Surrogate-model predictions

Compound	Method	Remark	Separation work [J/m2]
P63/mmc WSe2(0001) on Pnma LaRhO3(001)	ML-r2SCAN+rVV10	-	0.41
Cmce CoGe₂(201)/Pm3̄m MgAu(110)	ML-r2SCAN+rVV10	-	1.85
Im-3m Fe(110) on I4/mmm SrO2(001)	ML-r2SCAN+rVV10	this method failed a lab check: work of separation	4.12
I4/mmm TiAl₃(001)/Fm3̄m Ir(111)	ML-r2SCAN+rVV10	-	5.32